| crystal | space group | system | theory | result |
|---|---|---|---|---|
| CdIrO3 | C2/c | neutral Ir vacancy, Ir-rich | ML-r²SCAN | change in total magnetization 2.62 μ_B |
| C6 Cs1 F3 N6 Ni1 | No. 2 | - | ML-r²SCAN | elastic stiffness constant C<sub>33</sub> 28 GPa |